Oxygen substituting for phosphorus (O_P) in AlP3Si (Pnma, orthorhombic) was studied in ML-DD-RSH-CAM (remark: further charges may be stable), where its charge-state transition level (+1/0) under the CBM equals 0.01 eV.
A hydrogen interstitial (H_i) in Nb2SiTe4 (P2_1/c, monoclinic) was studied in ML-HSE06 hybrid DFT (remark: further charges may be stable), where its charge-state transition level (+1/0) under the CBM equals 0.16 eV.
Fe on Zn's site in Zn2FeO2N (Cmc21) was studied in ML-r2SCAN with HSE06 band edges (remark: further charges may be stable), where its charge-state transition level (+1/0) under the CBM equals 0.94 eV.
Within ML-r2SCAN+rVV10 with HSE06 band edges, the gallium self-interstitial (Ga_i) in AgGaTe2 (I-42d, tetragonal) (remark: further charges may be stable) is found to have a charge-state transition level (+1/0) under the CBM of 0.03 eV.